yttrium aluminum garnet (Ia-3d) | ML-r2SCAN, quasi-harmonic to first order | mean linear thermal expansion at 300 K by r2SCAN 6.5 10⁻⁶/K
K4Th8Sb9P3O48 (P2_13) | ML-r²SCAN | mean linear thermal expansion at 300 K 4.9 ppm/K
TiRhPtIn (I-4m2) | ML-r2SCAN, quasi-harmonic to first order | mean linear thermal expansion at 300 K by r2SCAN 9.7 10⁻⁶/K
RbCaGa2As2 (P2_1) | ML-r²SCAN | mean linear thermal expansion at 300 K 18.2 ppm/K
ordered Mg0.5Cd0.5GeP2 (I-4) | ML-r2SCAN, quasi-harmonic to first order | mean linear thermal expansion at 300 K by r2SCAN 5.3 10⁻⁶/K
Fe14Co10Cu6Ag9 (P-3m1) | ML-r2SCAN, quasi-harmonic to first order | mean linear thermal expansion at 300 K by r2SCAN 14.2 10⁻⁶/K
Pt3CTe (Pm) | ML-r²SCAN | mean linear thermal expansion at 300 K 8.5 ppm/K
ordered Mg0.25Zn0.75S (I-42m) | ML-r2SCAN, quasi-harmonic to first order | mean linear thermal expansion at 300 K by r2SCAN 6.7 10⁻⁶/K
AuGe (I422) | ML-r²SCAN | mean linear thermal expansion at 300 K 16.7 ppm/K
V3Mo3O8 (Cmcm) | ML-r²SCAN | mean linear thermal expansion at 300 K 5.0 ppm/K
Ti2Fe2AgIr2Rh (I4/m) | ML-r2SCAN, quasi-harmonic to first order | mean linear thermal expansion at 300 K by r2SCAN 9.0 10⁻⁶/K
Ca3Ti3P4N2 (R-3m) | ML-r2SCAN, quasi-harmonic to first order | mean linear thermal expansion at 300 K by r2SCAN 12.4 10⁻⁶/K